Machine-learning estimates, not calculations

With ML-predicted r²SCAN+rVV10, we obtain for CsCl-type TbMg(110)/orthorhombic Nb2C(100) a W_sep of 2.9 J m-2.
Calculations on hexagonal Tc(10-10)/tetragonal ZnSnP2(100) with ML-predicted r²SCAN+rVV10 (remark: this method failed a lab check: work of separation) yield a W_sep of 2.7 J m-2.
With ML-predicted r²SCAN+rVV10, we obtain for Pnma Fe3C(110) on Im-3m Nb(111) a W_sep of 4.6 J m-2.
With ML-predicted r²SCAN+rVV10, we obtain for β-Mn-type Mo3Al2C(110)/cubic MgTe2(110) (remark: this method failed a lab check: work of separation) a W_sep of 2.4 J m-2.
With ML-predicted r²SCAN+rVV10, we obtain for orthorhombic TiGe2(111)/trigonal Sm2O2Se(01-11) (remark: this method failed a lab check: work of separation) a W_sep of 0.6 J m-2.
With ML-predicted r²SCAN+rVV10, we obtain for monoclinic YTaO4(001)/orthorhombic perovskite NaMgF3(010) a W_sep of 1.7 J m-2.
Calculations on orthorhombic ZrPtGe(001)/ε-Ni3N(0001) with ML-predicted r²SCAN+rVV10 yield a W_sep of 4 J m-2.
Calculations on bixbyite Ho2O3(110)/rhombohedral LaAlO3(10-14) with ML-predicted r²SCAN+rVV10 yield a W_sep of 1.9 J m-2.
Calculations on tetragonal FePt(100)/tetragonal YSi2(103) with ML-predicted r²SCAN+rVV10 yield a W_sep of 3.5 J m-2.
With ML-predicted r²SCAN+rVV10, we obtain for trigonal GaAsO4(01-12)/hexagonal MoSe2(0001) a W_sep of 0.3 J m-2.
Calculations on cubic Ir(110)/trigonal SiO2(01-11) with ML-predicted r²SCAN+rVV10 (remark: this method failed a lab check: work of separation) yield a W_sep of 1.8 J m-2.
Calculations on rhombohedral Ni3S2(10-11)/tetragonal MnO2(100) with ML-predicted r²SCAN+rVV10 (remark: this method failed a lab check: work of separation) yield a W_sep of 0.9 J m-2.